ML estimates for known or invented materials (not first-principles results)

ML-r²SCAN gives a neutral vacant S site in KRh5S8 [#12] (under sulfur-rich conditions) a change in total magnetic moment of 0.01 μ_B.
ML-r²SCAN+U+rVV10 shifted to the HSE06 gap predicts that RbCuCrF6 [#5] has a n (E ∥ c, λ = 589 nm) of 1.44.
ML-r²SCAN shifted to the HSE06 gap gives Mg2NpN3 [#71] an index of refraction n for 589 nm light of 3.04.
ML-r²SCAN predicts that LaFe2Zn2B [#123] has a universal anisotropy index (5G_V/G_R + K_V/K_R − 6) of 0.42.